Ce2NaSe6Tl3 (031) surface (Pnma) by ML-r2SCAN+rVV10 → surface energy σ 0.44 J/m2
PbBiFeTiO6 (Pc), neutral O vacancy, O-rich by ML-r2SCAN → formation energy 3.67 eV
Hf2S6Sn (C2/m), evaluated at temperature T = 300 K by ML-r2SCAN+rVV10 → lattice thermal conductivity κl in the absence of isotopic disorder 5.7 W m⁻¹ K⁻¹
C12H15N3S2 (Cc) by ML-r2SCAN+rVV10 → CBM effective mass 5.9 m_e
elemental iron (Fm-3m), isolated Pd impurity by ML-r2SCAN → solution enthalpy referenced to the pure solute element 0.43 eV
HgO2Sr (R-3m), evaluated at temperature T = 300 K by ML-r2SCAN → lattice thermal conductivity κl in the absence of isotopic disorder 11.7 W m⁻¹ K⁻¹
YIn6AgRh15Au (P4mm), (001) surface by ML-RPBE → hydrogen adsorption energy calculated with the RPBE functional -0.17 eV
crystalline rhenium/hafnium silicate by ML-r2SCAN (remark: a learned potential made the glass; this method failed a lab check) → WF_eff 4.65 eV
cubic potassium hydride (110)/cubic aluminum arsenide (110) junction by ML-r2SCAN+rVV10 (remark: this method failed a lab check) → work of interfacial separation 1.29 J/m2
LaOPZn (P4/nmm), substitutional N impurity at the O site by ML-HSE06 (remark: further charges may be stable) → (0/-) defect level above the top of the valence band 0.00 eV
HfN2SbTi7Zn6 (P4/mbm) by ML-r2SCAN+rVV10 → shear modulus G 88 GPa
Pd3Y4 (R-3m) by ML-r2SCAN → predicted bandgap 0.00 eV
HfMnO6Y2 (P2_1/c) by ML-r2SCAN+U → predicted bandgap 3.48 eV
O3Zr5 (I4/mmm) by ML-r2SCAN → shear modulus G 88 GPa
amorphous LaGeS (atomic ratio La:Ge:S = 62:18:20) by ML-r2SCAN with HSE06's shift (remark: a learned potential made the glass; this method failed a lab check) → predicted Tauc band gap 2.25 eV
cubic holmium arsenide (100)/orthorhombic Si2CN4(100) by ML-r2SCAN+rVV10 with HSE06 band edges (remark: this method failed a lab check; 4f levels left out) → electron Schottky barrier 3.23 eV